# Surrogate-model predictions for possibly hypothetical materials (not simulated directly)

Within an ML model of a dielectric-dependent hybrid + spin-orbit coupling, CaSn0.75Ge0.25O3/Ba0.5Pb0.5Hf0.75Ti0.25O3 on SrTiO3(001) (remark: this method failed a lab check) is found to have a hole barrier from CaSn0.75Ge0.25O3 into Ba0.5Pb0.5Hf0.75Ti0.25O3 of -1.38 eV.
The (1 -1 1) surface plane of Sc3Al3Zn4Pd2 (P1, No. 1) was studied in ML-DFT-r2SCAN, where its specific surface energy equals 1.47 J/m^2.
Within an ML model of a learned potential, glassy Ge34.6O57.5N7.8 is found to have a volumetric mass density of 3.43 g/cc.
amorphous La43Zr37Si20 oxide was studied in ML-r2SCAN+rVV10 (remark: a learned potential made the glass), where its formation energy per atom equals -3.60 eV per atom.
SrGeSeO6 (P63/m) was studied in ML-DFT-r2SCAN, where its shear modulus of elasticity equals 57 GPa.
glassy aluminum silicon titanium oxide (Al0.75Si0.14Ti0.11O1.625) was studied in ML-r2SCAN with HSE06's shift (remark: a learned potential made the glass; this method failed a lab check), where its estimated Tauc optical gap equals 4.36 eV.
a-Si0.49La0.46Y0.05O1.25N0.33 was studied in ML-DFT-r2SCAN (remark: a learned potential made the glass), where its formation energy per atom equals -2.96 eV per atom.
Within ML-DFT-HSE06, Sr5Al2As6 (Pbam, No. 55) is found to have an estimated E_gap of 0.82 eV.
ZnTe (001) covered by NbRh3 was studied in ML-r2SCAN with HSE06 band edges (remark: this method failed a lab check), where its Φ_Bn equals 1.44 eV.
Within ML-DFT-r2SCAN, NbO on Si(110) is found to have an interfacial energy per unit area (γ_int) of -0.30 J/m^2.
Within ML-r2SCAN+rVV10, LaPr2Mg6V3N12 (P3121, No. 152) is found to have a shear modulus of elasticity of 63 GPa.
The (0 0 1) surface plane of Ra2ZnTe3 (Pnma, No. 62) (from the bulk band edges) was studied in ML-DFT-HSE06, where its ionisation energy equals 4.65 eV.